Estimates, from a fitted model

# ML-estimated fundamental gap [electron volts]
Cu₆Ge₅.₈₂Fe₀.₁₈O₂₄H₁₂: 3.57
Gd₂Tb₃Se₂Br₃O₁₀: 4.19
KRb(AsSe4)2: 1.91
Li₂H₂Se₀.₈Te₀.₂O₅: 4.78
TmRbSiS₄ (space group P2₁2₁2₁): 3.58
Sr3MnTa2O9: 2.97
B2K2Mo2Nd6O19: 3.23
H8C5Mo0.06S0.94O3: 3.30
keutschite (Cu₂AgAsS₄): 1.44
AgY₃SiS₇: 2.68
Rb4BaI6: 5.30
ZrH₆Se₅O₁₈: 4.71
ErCr0.8Pb0.2O3: 2.80
SnB₁.₉₂Al₀.₀₈O₃F₂: 5.01
Fe₃RbBr₇: 3.02
BaCsI₃: 5.19
OsCs₂I₆: 1.15
Al1.8Mn0.2ReO6: 2.01
Co₂BaS₃: 0.63
Se₀.₇₅S₀.₂₅: 1.97
MgCu2SiTe4: 1.67
B₃SbPb₄O₁₀: 3.21
GdSbSe₂O: 0.83
Si₀.₈Sn₀.₂Te₂ (space group I4̄2d): 1.03
Zn₀.₀₇Mn₀.₉₃Ga₂Se₄: 2.54
BaErCsSe₃: 2.92
Ba₄GaN₂.₉₇H₀.₀₃O (space group Pbca): 1.51
AlAs₀.₇P₀.₃ (space group F4̄3m): 2.13
Ca₂Bi₀.₂Sb₁.₈O₇: 4.06
Sn0.9Pb0.1O2: 3.43
Li₀.₁₈Ag₀.₈₂InSe₂: 1.35
CuIn₀.₇₉Al₀.₂₁Se₂ (space group I4̄2d): 1.22